NbPtAl (Pnma), Nb and Pt on each other's sites, charge: 0 by ML-DFT-r2SCAN => ΔE for site exchange of a nearby atom pair 2.09 eV
Ga$_{2}$GeO$_{8}$Th$_{3}$ (P2/c), Ga_Th + Th_Ga antisite pair, charge: 0 by ML-DFT-r2SCAN => ΔE for site exchange of a nearby atom pair 2.78 eV
BaO$_{8}$PPb$_{2}$V (R3m), P_Ba + Ba_P antisite pair, charge: 0 by ML-r²SCAN+U => ΔE for site exchange of a nearby atom pair 6.69 eV
Ti4AuZn (P4/mmm), Au and Ti on each other's sites, charge: 0 by ML-DFT-r2SCAN => ΔE for site exchange of a nearby atom pair 1.29 eV
Fe$_{6}$Mn$_{2}$Mo$_{5}$Si$_{2}$ (I4/mmm), Si_Mo + Mo_Si antisite pair, charge: 0 by ML-DFT-r2SCAN => ΔE for site exchange of a nearby atom pair 0.52 eV
AgSiV$_{3}$W (Cmmm), Si_Ag + Ag_Si antisite pair, charge: 0 by ML-DFT-r2SCAN => ΔE for site exchange of a nearby atom pair 0.60 eV
Cr$_{2}$MgTe$_{4}$ (C2/m), Cr_Mg + Mg_Cr antisite pair, charge: 0 by ML-DFT-r2SCAN => ΔE for site exchange of a nearby atom pair 0.33 eV
Mg$_{2}$Nb$_{2}$O$_{7}$ (Cmc2$_{1}$), Nb_Mg + Mg_Nb antisite pair, charge: 0 by ML-DFT-r2SCAN => ΔE for site exchange of a nearby atom pair 1.49 eV